Rough figures, taken from calculations and perturbed at random

Calculations on the N_O–Ba_Hf complex in baddeleyite-type hafnium(IV) oxide with approximate HSE yield a binding energy (positive if they attract) (Ba_Hf(-2) + N_O(+1) → Ba_Hf–N_O(-1)) of 1.69 eV.
With approximate HSE, we obtain for S on Si's site next to interstitial Ni in diamond cubic Si (Fd-3m) (remark: S_Si–Ni_i(-1) has rearranged away from the named sites) a binding energy (positive if they attract) (S_Si(0) + Ni_i(0) + e⁻ → S_Si–Ni_i(-1)) of 0.63 eV.
Calculations on the V_O–As_Ge complex in rutile germanium(IV) oxide with approximate HSE yield a binding energy (positive if they attract) (Fermi level at the conduction band's bottom) of 1.47 eV.
Calculations on the Ge_In–Ge_In complex in bixbyite diindium trioxide with approximate HSE yield a binding energy (positive if they attract) (Fermi level at the conduction band's bottom) of -0.82 eV.
Calculations on the Nb_Zr–F_O complex in m-zirconium(IV) oxide with approximate HSE yield a binding energy (positive if they attract) (between neutral defects) of 0.7 eV.
With approximate HSE, we obtain for Se on S's site next to a vacancy of S in 2H-MoS2 (P63/mmc) a binding energy (positive if they attract) (Se_S(0) + v_S(0) → Se_S–v_S(0)) of -0.09 eV.
Calculations on the Zn_Ga–Sc_Ga complex in gallium mononitride with approximate HSE yield a binding energy (positive if they attract) (Fermi level at the conduction band's bottom) of 0.24 eV.
With approximate HSE, we obtain for the V_O–Al_Si complex in sinoite (disilicon dinitride oxide) a binding energy (positive if they attract) (between neutral defects) of 1.73 eV.
Calculations on the Si_Al–Hf_Al complex in aluminium nitride with approximate HSE (remark: the host may rearrange around Hf_Al–Si_Al(-2)) yield a binding energy (positive if they attract) (Fermi level at the conduction band's bottom) of 1.95 eV.
Calculations on the V_Ga–Ca_Ga complex in beta-gallium sesquioxide (C2/m, No. 12) with approximate HSE (remark: Ca_Ga–v_Ga can rearrange into a lower defect; v_Ga can rearrange into a lower defect) yield a binding energy (positive if they attract) (Ca_Ga(-1) + v_Ga(0) → Ca_Ga–v_Ga(-1)) of 1.52 eV.
With approximate HSE, we obtain for the F_i–Bi_Ge complex in germanium a binding energy (positive if they attract) (Bi_Ge(+1) + F_i(-1) → Bi_Ge–F_i(0)) of 0.27 eV.
With approximate HSE, we obtain for the Si_C–N_C complex in carbon (Fd-3m, No. 227) a binding energy (positive if they attract) (Fermi level at the valence band's top) of 1.18 eV.
Calculations on the V_Cu–Cl_O complex in cuprite (red copper oxide) with approximate HSE (remark: the host may rearrange around v_Cu(0)) yield a binding energy (positive if they attract) (Fermi level at the valence band's top) of 1.88 eV.
Calculations on the Ga_Al–Ga_Al complex in theta-aluminum(III) oxide with approximate HSE yield a binding energy (positive if they attract) (Ga_Al(0) + Ga_Al(0) → Ga_Al–Ga_Al(0)) of -0.08 eV.
With approximate HSE, we obtain for the V_Zn–P_Te complex in zinc telluride (remark: P_Te–v_Zn can rearrange into a lower defect) a binding energy (positive if they attract) (P_Te(-1) + v_Zn(-1) → P_Te–v_Zn(-2)) of -0.57 eV.
With approximate HSE, we obtain for the B_Si–Al_Si complex in 3C-carborundum a binding energy (positive if they attract) (Al_Si(-1) + B_Si(-1) → Al_Si–B_Si(-2)) of -0.51 eV.